Source of all values: a machine-learned model estimating the named method's output, not calculations or measurements. Some random noise has been added.

Our ML-r2SCAN+rVV10 estimate of the film-substrate work of separation (including relaxation, with the impurity remaining on the surface where it is more stable) for an interface holding 3.8 atoms/nm² of B between titanium nitride (001) and fluorite-structured thorium dioxide (110) (remark: this method failed a lab check: a work of adhesion's change between two substrates) is about 1.30 J/m^2.
According to ML-r2SCAN, the segregation energy (final minus initial energy as the dopant leaves the semiconductor interior for the best interface site) for Zn occupying one Si site at an interface site in the amorphous ErLaO3/silicon(001) stack (remark: an idealized interface; a learned potential made the glass) equals 0.3 eV.
ML-r2SCAN+rVV10 relaxed work of adhesion for gold(001) deposited over 13.5 atoms/nm² of Cl on FeB-structured titanium monosilicide (110) (remark: this method has passed no lab check, and failed one on pairs that react): 0.7 J/m^2.
In this work, the interfacial work of separation for nickel(111) on rock salt-structured vanadium nitride (110) with H impurities at 1.0e15 cm⁻² between them (remark: not checked against measurements) at the ML-r2SCAN level is 1.8 J/m^2.
As for the complex formed by a selenium dopant on an oxygen site and an interstitial copper atom ($\mathrm{Se_{O}}$–$\mathrm{Cu_{i}}$) in zircon-type ZrSiO$_4$, the binding energy of the complex for neutral pair from neutral constituents (energy released on pairing) with ML-HSE06 comes out at 0.14 eV.
The entry for Zn at an interstitial site trapped by a vacancy whose nearest neighbours include two As in diamond cubic Si (Fd-3m) records the ML-HSE06 interstitial binding energy (relative to the existing neutral cluster and a distant neutral interstitial, positive if bound) as 4.6 eV.
